Surrogate-model predictions for materials that may not exist

Sm2Re2O7 in I41/a by ML-DFT-HSE06 -> optical index n 2.38
monoclinic vanadium ruthenium oxide V₃RuO₆ in P2, #3 by ML-HSE06, on the structure from r2SCAN+U, of the electrons alone, at long wavelengths -> optical index n 2.87